Surrogate-model predictions

| crystal | method | remark | work of separation [J/m^2] |
|---|---|---|---|
| Hf(0001)/tungsten carbide-structured MoC(101̄0) | estimated r2SCAN+rVV10 | this method has passed no lab check, and failed one on pairs that react | 5.8 |
| LiPd(0001) [P6̄m2] on a NbB₂(0001) [P6/mmm] substrate | estimated r2SCAN+rVV10 | - | 4.1 |